A fitted model's guesses (not simulated directly).

La2RuGe3 [P63/mmc, no. 194]
functional: ML-r2SCAN
mean interband ε2 from 800 to 2500 nm: 28

MnFeMg5 [P4/mmm, no. 123]
functional: ML-r2SCAN
mean interband ε2 from 800 to 2500 nm: 39

Y6Zn11Cu4Rh8 [Immm, no. 71]
functional: ML-r2SCAN
mean interband ε2 from 800 to 2500 nm: 48

MgPd5Pt2 [I4/mmm, no. 139]
functional: ML-r2SCAN
mean interband ε2 from 800 to 2500 nm: 56

La9Nb14Ni6Ge7 [Pmmm, no. 47]
functional: ML-r2SCAN
mean interband ε2 from 800 to 2500 nm: 45

CuAuB [F-43m]
functional: ML-r2SCAN
mean interband ε2 from 800 to 2500 nm: 22

Ni3Au5 [Cmmm, no. 65]
functional: ML-r2SCAN
mean interband ε2 from 800 to 2500 nm: 43

MoNi8 [I4/mmm, no. 139]
functional: ML-r2SCAN
mean interband ε2 from 800 to 2500 nm: 67